# Machine-learning estimates for materials that may not exist

Crystal & Theory & Remark & Density [g/cm³] \\
\hline
amorphous Ni62Y38 oxide & ML-r2SCAN+rVV10 & a learned potential made the glass & 5.49 \\
amorphous indium germanium titanium zinc oxide (In0.36Ge0.25Ti0.22Zn0.17O1.65) & ML-r2SCAN+rVV10 & a learned potential made the glass & 5.45 \\
amorphous tantalum zirconium hafnium oxide (Ta0.38Zr0.34Hf0.28O2.19) & ML-r2SCAN+rVV10 & a learned potential made the glass & 7.55 \\
amorphous Ir64Al36 oxide & ML-r2SCAN+rVV10 & a learned potential made the glass & 7.03 \\
a-Se-S-As (34 at.% S and 21 at.% As, balance Se) & ML-r2SCAN+rVV10 & a learned potential made the glass & 3.59 \\
a-As-Te-Hf (38 at.% Te and 9 at.% Hf, balance As) & ML-r2SCAN+rVV10 & a learned potential made the glass & 5.61 \\
a-Se-Te-Sb (26 at.% Te and 25 at.% Sb, balance Se) & ML-r2SCAN+rVV10 & a learned potential made the glass & 5.33 \\
amorphous Ge18In27Se55 & ML-r2SCAN+rVV10 & a learned potential made the glass & 5.31 \\
amorphous tantalum lead lanthanum oxide (Ta0.58Pb0.28La0.14O1.94) & ML-r2SCAN+rVV10 & a learned potential made the glass & 7.80 \\
a-SiYBAlON (19.1 at.% Si, 9.1 at.% Y, 8.7 at.% B, 4.6 at.% Al, 32.2 at.% O and 26.3 at.% N) & ML-r2SCAN+rVV10 & a learned potential made the glass & 3.33 \\
a-Ge-Se-S (32 at.% Se and 22 at.% S, balance Ge) & ML-r2SCAN+rVV10 & a learned potential made the glass & 4.22 \\
amorphous sodium indium oxide (Na0.72In0.28O0.78) & ML-r2SCAN+rVV10 & a learned potential made the glass & 4.19 \\